Approximate values: calculated results with some random noise added.

For a system consisting of O substituting for As or P at the In0.5Al0.5As/InP(001) interface (impurity sheet density 1.43×10¹⁴ cm⁻²), the approximate r²SCAN partition energy in In0.5Al0.5As relative to InP is about -0.76 eV.
The approximate HSE06 with spin–orbit coupling result for the valence band lineup (first layer measured from the second layer) of a Ge1−xSnx (x = 0.09375)/Si1−xGex (x = 0.75) heterostructure grown on Ge(110) is 0.53 eV.
The approximate HSE06 value of the segregation energy from bulk Al0.25Ga0.75As for N substituting for As at the Al0.25Ga0.75As/GaAs(001) heterointerface (impurity sheet density 1.56×10¹⁴ cm⁻²) is about -0.08 eV.
For the E_bind (positive means attraction) for neutral defects of the F_O–Hf_Al pair in α-aluminium oxide, approximate HSE06 yields about 1.53 eV.
